Properties predicted by machine learning (not calculations).

[ML-r2SCAN+rVV10] triclinic C5H6N6S4 [No. 2]: hole mass = 6.5 m₀
[ML-PBEsol] rhombohedral Ga3 Zn1 (10-11) [No. 166]: vacuum work function = 4.21 eV
[ML-r2SCAN] monoclinic O9 P2 S4 [No. 4], phosphorus–sulfur anti-site defect pair, charge: 0: energy required to interchange two atoms on nearby lattice sites = 3.41 eV
[ML-r2SCAN] RhTi/ZrO2, interfacial oxygen 7 nm⁻² (remark: a learned potential made the glass): ideal work of separation with unrelaxed surfaces = 3.92 J m-2
[ML-r2SCAN+rVV10 with HSE06 band edges] I41md NbP(001) on Fm-3m PbSe(100) (remark: this method failed a lab check): n-type Schottky barrier = 0.07 eV
[ML-r2SCAN+U and HSE06] rhombohedral Cs2 F12 K1 Mo3 [No. 166]: ε_∞ = 2.31
[ML-r2SCAN+rVV10 with HSE06 band edges] Fm-3m TaC(100) on P42/mnm CoF2(100) (remark: this method failed a lab check): n-type Schottky barrier = 2.07 eV
[ML-HSE06] monoclinic Ca1 Lu4 Na1 O8 Rb1 [No. 11]: predicted electronic band gap = 5.30 eV
[ML-r2SCAN] tetragonal O1 Pa1 S2 Tl1 (201) [No. 123]: surface energy = 0.42 J m-2
[ML-r2SCAN+rVV10 with HSE06 band edges] Zn3P2 (101)/Y2SiO5 (10-1) heterojunction: valence band lineup (film measured from the substrate) = 3.95 eV
[ML-r2SCAN+rVV10] BaMgF4 (010)/trigonal SiO2 (10-11) interface, fit 3 (remark: this method failed a lab check): interfacial work of separation = 1.55 J m-2
[ML-r2SCAN+rVV10 on a learned potential's paths] tetragonal Hg1 Mg2 Se4 Zn1 [No. 121], Hg_i diffusion, ion charge: 1, path: the easiest: migration barrier = 0.50 eV